Machine-learning estimates, not calculations

Crystal, Theory, Remark, Work of separation [J m-2]
Bi(0001) on SrSnO3(001) (orthorhombic perovskite structure), ML-estimated r2SCAN+rVV10, this method failed a lab check: a work of adhesion's change between two substrates, 0.58
Pm-3m NiAl(110) on Pm-3m PdCu3(100), ML-estimated r2SCAN+rVV10, -, 3.33
titanium monoselenide (10-10) [P63/mmc]/palladium(100) [Fm-3m] interface, ML-estimated r2SCAN+rVV10, -, 2.7
Pm-3m MgAu(111) on Pm-3m AuZn(110), ML-estimated r2SCAN+rVV10, -, 2
zinc sulfide (100) [F-43m]/lanthanum gallate (001) [Pnma] interface, ML-estimated r2SCAN+rVV10, -, 0.93
copper(110) [Fm-3m]/germanium(110) [Fd-3m] interface, ML-estimated r2SCAN+rVV10, this method failed a lab check: work of separation, 2.38
Pnnm InS(010) on Cmc21 Cs2S3(110), ML-estimated r2SCAN+rVV10, -, 0.32
trinickel diselenide (10-11) [R32]/BaCu2S2(100) [Pnma] interface, ML-estimated r2SCAN+rVV10, this method failed a lab check: work of separation, 0.94